Surrogate-model predictions

- ordered Hf0.5Zr0.5O2 (space group Pc, no. 7), Zn–vacancy complex (ZnZr–VZr), ordered alloy structure: ML-estimated HSE06 pair binding energy (positive = bound) for EF at the CBM -0.91 eV
- wurtzite GaN, As–Cd complex (AsGa–CdGa): ML-HSE06 pair binding energy (positive = bound) for As_Ga⁺² + Cd_Ga⁻¹ -> (As_Ga–Cd_Ga)⁺¹ 1.11 eV
- 4H-SiC, As–Na complex (As_Si–Na_i): ML-estimated HSE06 pair binding energy (positive = bound) for As_Si⁺¹ + Na_i⁺¹ -> (As_Si–Na_i)⁺² -0.45 eV
- α-Al2O3, Fe–Mn complex (Fe_Al–Mn_i): estimated HSE06 pair binding energy (positive = bound) for Fe_Al⁻¹ + Mn_i⁻¹ -> (Fe_Al–Mn_i)⁻² 1 eV
- hexagonal La2O3 (space group P-3m1, no. 164), Al–C complex (Al_La–C_i): surrogate HSE06 pair binding energy (positive = bound) for Al_La⁰ + C_i⁻² -> (Al_La–C_i)⁻² 0.9 eV
- wurtzite BeO, B–I complex (BBe–IO): surrogate HSE06 pair binding energy (positive = bound) for B_Be⁻¹ + I_O⁺¹ -> (B_Be–I_O)⁰ 3.05 eV
- zinc-blende ZnSe (space group F-43m), Al on Zn's site next to Te on Se's site: ML-predicted HSE06 pair binding energy (positive = bound) for EF at the VBM 0.08 eV
- alpha-quartz GeO2, Al–Li complex (Al_Ge–Li_i): ML-estimated HSE06 pair binding energy (positive = bound) for neutral pair from neutral constituents 4.98 eV
- wurtzite ZnO, F–Mn complex (F_O–Mn_i): ML-HSE06 pair binding energy (positive = bound) for neutral pair from neutral constituents 0.11 eV
- rutile SnO2, Si–vacancy complex (SiSn–VSn): ML-estimated HSE06 pair binding energy (positive = bound) for Si_Sn⁰ + v_Sn⁻³ -> (Si_Sn–v_Sn)⁻³ 0.98 eV
- B1 MgO, As–Co complex (As_O–Co_i): estimated HSE06 pair binding energy (positive = bound) for As_O⁺¹ + Co_i⁺² -> (As_O–Co_i)⁺³ 0.14 eV
- Si-I, vacancy–Cu complex (v_Si–Cu_i): estimated HSE06 pair binding energy (positive = bound) for EF at midgap 1.55 eV
- diamond-cubic Ge (space group Fd-3m, no. 227), C–Li complex (C_i–Li_i): surrogate HSE06 pair binding energy (positive = bound) for C_i⁰ + Li_i⁺¹ -> (C_i–Li_i)⁺¹ 0.65 eV
- hexagonal BN, H–Li complex (H_i–Li_i): surrogate HSE06 pair binding energy (positive = bound) for EF at the CBM 1.02 eV
- α-quartz SiO2, Cu–P complex (CuSi–PSi): ML-predicted HSE06 pair binding energy (positive = bound) for Cu_Si⁰ + P_Si⁺¹ -> (Cu_Si–P_Si)⁺¹ 0.79 eV
- monoclinic Ga2O3, Cu–K complex (Cu_Ga–K_i): ML-estimated HSE06 pair binding energy (positive = bound) for Cu_Ga⁻¹ + K_i⁺¹ -> (Cu_Ga–K_i)⁰ 0.86 eV
- cubic ZnS, Fe–Mg complex (FeZn–MgZn): ML-estimated HSE06 pair binding energy (positive = bound) for Fe_Zn⁻¹ + Mg_Zn⁰ -> (Fe_Zn–Mg_Zn)⁻¹ 0.04 eV
- zinc-blende GaAs (space group F-43m, no. 216), Sc–Sc complex (ScGa–ScGa): ML-estimated HSE06 pair binding energy (positive = bound) for Sc_Ga⁰ + Sc_Ga⁰ -> (Sc_Ga–Sc_Ga)⁰ 0 eV
- sphalerite-type CdTe, Mn–P complex (MnCd–PTe): ML-predicted HSE06 pair binding energy (positive = bound) for EF at the VBM 0.28 eV
- monoclinic ZrO2, Y–Zn complex (YZr–ZnZr): ML-HSE06 pair binding energy (positive = bound) for Y_Zr⁻¹ + Zn_Zr⁰ -> (Y_Zr–Zn_Zr)⁻¹ 0.75 eV
- cubic Y2O3, As–Li complex (AsY–LiY): ML-HSE06 pair binding energy (positive = bound) for As_Y⁺² + Li_Y⁰ -> (As_Y–Li_Y)⁺² 1.14 eV
- tetragonal SrTiO3, P–vacancy complex (PTi–VO): surrogate HSE06 pair binding energy (positive = bound) for neutral pair from neutral constituents 0.61 eV
- hafnon (HfSiO4), oxygen–silicon divacancy (VO–VSi): ML-predicted HSE06 pair binding energy (positive = bound) for v_O⁰ + v_Si⁻⁴ -> (v_O–v_Si)⁻⁴ 0.67 eV
- monoclinic HfO2 (space group P21/c), Ti on Hf's site next to W on Hf's site: estimated HSE06 pair binding energy (positive = bound) for Ti_Hf⁻² + W_Hf⁻¹ -> (Ti_Hf–W_Hf)⁻³ -0.37 eV